Compound	Theory	Remark	Result
amorphous Ta$_{0.7}$La$_{0.3}$O$_{2.2}$ deposited on 1L WS$_2$	ML-r²SCAN with hybrid band edges	a learned potential made the glass; this method failed a lab check	conduction band offset (Ta$_{0.7}$La$_{0.3}$O$_{2.2}$ relative to WS$_2$) 1.47 eV
amorphous Nb$_{0.6}$P$_{0.4}$O$_{2.5}$ deposited on 1L MoS$_2$	ML-r²SCAN with hybrid band edges	a learned potential made the glass; this method failed a lab check	conduction band offset (Nb$_{0.6}$P$_{0.4}$O$_{2.5}$ relative to MoS$_2$) 0.40 eV
amorphous Ga0.6Sc0.4O1.5 on monolayer WS2	ML-r²SCAN with hybrid band edges	a learned potential made the glass; this method failed a lab check	conduction band offset (Ga$_{0.6}$Sc$_{0.4}$O$_{1.5}$ relative to WS$_2$) 0.94 eV
amorphous La$_{0.6}$Y$_{0.4}$O$_{1.29}$N$_{0.14}$ deposited on Si	ML-r²SCAN with hybrid band edges	a learned potential made the glass; this method failed a lab check	conduction band offset (La$_{0.6}$Y$_{0.4}$O$_{1.29}$N$_{0.14}$ relative to Si) 1.36 eV
amorphous Ga$_{0.9}$Hf$_{0.1}$O$_{1.33}$N$_{0.15}$ deposited on InGaP$_2$	ML-r²SCAN with hybrid band edges	a learned potential made the glass; this method failed a lab check	conduction band offset (Ga$_{0.9}$Hf$_{0.1}$O$_{1.33}$N$_{0.15}$ relative to InGaP$_2$) 0.17 eV
amorphous P0.7Zr0.3O2.35 on GaN	ML-r²SCAN with hybrid band edges	a learned potential made the glass; this method failed a lab check	conduction band offset (P$_{0.7}$Zr$_{0.3}$O$_{2.35}$ relative to GaN) 3.62 eV
amorphous Sr$_{0.6}$Ta$_{0.4}$O$_{1.6}$ deposited on 4H-SiC	ML-r²SCAN with hybrid band edges	a learned potential made the glass; this method failed a lab check	conduction band offset (Sr$_{0.6}$Ta$_{0.4}$O$_{1.6}$ relative to 4H-SiC) 0.02 eV
amorphous Nb0.8Lu0.2O2.3 on 4H-SiC	ML-r²SCAN with hybrid band edges	a learned potential made the glass; this method failed a lab check	conduction band offset (Nb$_{0.8}$Lu$_{0.2}$O$_{2.3}$ relative to 4H-SiC) -0.23 eV